LaZnNbO5 (P4/nmm)
functional: ML-DFT-r2SCAN
remark: without LO-TO splitting
highest zone-center phonon frequency: 856 cm-1